Surrogate-model predictions for possibly hypothetical materials (not simulated directly).

Formula  Symmetry  Method  Largest sphere-integrated spin magnetic moment [μB]
Cu$_2$ZnNp$_2$Pu$_4$K$_3$O$_{24}$  No. 43  ML-r²SCAN+U  1.12
PtNiY  No. 74  ML-DFT (r2SCAN)  0.21
Pd$_9$Mo$_9$Cr$_3$TaCa$_2$  No. 119  ML-DFT (r2SCAN)  2.60
Ga$_2$FeZn$_3$  No. 65  ML-DFT (r2SCAN)  2.51
RuCoCaO$_6$  No. 160  ML-r²SCAN+U  0.69
Sc29TlIn7Ir7  Immm  ML-DFT (r2SCAN)  0.19
Eu1 Ni2 Sb2  P6/mmm, #191  ML-DFT (r2SCAN)  6.89
Ag$_2$NiSc$_2$Li$_2$Cl$_{12}$  No. 62  ML-r²SCAN+U+rVV10  1.73
CoV$_3$Ge$_2$  No. 65  ML-DFT (r2SCAN)  1.55
K4YFe4B3O14  P1  ML-r²SCAN+U  3.81
RuCoSr$_2$O$_6$  No. 2  ML-r²SCAN+U  2.66
Ni2MnO4  Fdd2  ML-r²SCAN+U  2.72
Mn$_4$MoTi  No. 5  ML-DFT (r2SCAN)  3.05
RhNiMn$_2$N$_4$  No. 5  ML-DFT (r2SCAN)  2.51
PdMoTi$_2$  No. 40  ML-DFT (r2SCAN)  0.30
AlCoCeH$_2$  No. 194  ML-DFT (r2SCAN)  0.88
Ni$_3$CrS$_4$  No. 215  ML-DFT (r2SCAN)  1.17
barium hexafluoronickelate(IV)  No. 2  ML-DFT (r2SCAN)  1.01
Mn$_2$CuLiO$_6$  No. 8  ML-r²SCAN+U  2.61
VHf$_2$Ba$_3$O$_9$  No. 12  ML-r²SCAN+U  0.79
VSi$_2$BiAu$_2$O$_9$  No. 1  ML-r²SCAN+U  0.82
MnNi$_6$As$_2$Au$_3$  No. 99  ML-DFT (r2SCAN)  3.85
Al$_2$Ir$_2$CuTi$_2$Mg  No. 115  ML-DFT (r2SCAN)  0.43
In$_3$Cu$_2$Hf$_3$  No. 189  ML-DFT (r2SCAN)  0.25
Mo$_4$LaGe$_6$  No. 121  ML-DFT (r2SCAN)  0.38
SrCu5P3  Cmcm  ML-DFT (r2SCAN)  0.27
TaV$_4$Sb$_2$P$_6$O$_{24}$  No. 5  ML-r²SCAN+U  2.25
AuCo$_2$Ge  No. 139  ML-DFT (r2SCAN)  1.74
CuCo$_3$Ge  No. 123  ML-DFT (r2SCAN)  1.87
GaFeO  No. 123  ML-r²SCAN+rVV10  3.10
Os6PtP4  C2/m  ML-DFT (r2SCAN)  0.35
CeCoOMo$_2$  No. 12  ML-DFT (r2SCAN)  0.97